Predictions of a model fitted to DFT for possibly hypothetical materials (not simulated directly).

Task: estimate the ML-DFT (r2SCAN) result for tetragonal Al6 Ga1 Mg1 (space group P4/mmm, #123).
Answer: optical absorption per unit volume of a small spherical particle in water between 400 and 700 nm 2.76 μm²/μm³

Task: estimate the ML-r²SCAN+U shifted to the HSE06 gap result for orthorhombic Cr2 Ge1 O4 (space group Imma, #74).
Answer: α at 589 nm (direct transitions only) 0.0 per μm